Estimates for ideal, clean interfaces

LaZn5 (0001) on top of gallium phosphide (110) by ML-predicted r²SCAN+rVV10 (remark: this method failed a lab check: work of separation) -> work of separation 1.56 J/m²
BaMg2As2 (0001) on top of aluminum phosphide (100) by ML-predicted r²SCAN+rVV10 -> work of separation 1.36 J/m²
LaCd (111) on top of NbPd3 (001) by ML-predicted r²SCAN+rVV10 -> work of separation 2.78 J/m²
copper (100) on top of dirhodium phosphide (111) by ML-predicted r²SCAN+rVV10 -> work of separation 2.68 J/m²
Pbcn V2C(010) on Fm-3m Li2O(111) by ML-predicted r²SCAN+rVV10 (remark: this method failed a lab check: work of separation) -> work of separation 1.49 J/m²
calcium (111)/alumina (01−12) (corundum type) interface by ML-predicted r²SCAN+rVV10 (remark: this method failed a lab check: a work of adhesion's change between two substrates) -> work of separation 1.29 J/m²
Fm-3m SrO(100) on P42/nmc ZrO2(100) by ML-predicted r²SCAN+rVV10 -> work of separation 1.87 J/m²
P4/mmm TiAl(001) on I41/amd Sn(110) by ML-predicted r²SCAN+rVV10 -> work of separation 3.2 J/m²
Te4O9 (0001) on top of RuGa2 (001) by ML-predicted r²SCAN+rVV10 -> work of separation 1.3 J/m²
manganese bismuth (10-10) on top of lanthanum monoselenide (100) by ML-predicted r²SCAN+rVV10 -> work of separation 0.99 J/m²
ruthenium aluminide (110) on top of barium zinc fluoride (010) by ML-predicted r²SCAN+rVV10 (remark: this method failed a lab check: work of separation) -> work of separation 0.57 J/m²
Fm-3m Pt(111) on Pa-3 PdSb2(111) by ML-predicted r²SCAN+rVV10 -> work of separation 2.64 J/m²
FeAl6 (100) on top of SrMg2As2 (10-11) by ML-predicted r²SCAN+rVV10 (remark: this method failed a lab check: work of separation) -> work of separation 0.87 J/m²
FeAl6 (001) on top of ScPtSb (110) by ML-predicted r²SCAN+rVV10 (remark: this method failed a lab check: work of separation) -> work of separation 2.01 J/m²
platinum digermanide (110) on top of Cu2CdSnTe4 (001) by ML-predicted r²SCAN+rVV10 (remark: this method failed a lab check: work of separation) -> work of separation 0.77 J/m²
tantalum hemicarbide (0001) on top of tin diselenide (0001) by ML-predicted r²SCAN+rVV10 (remark: this method failed a lab check: work of separation) -> work of separation 3.78 J/m²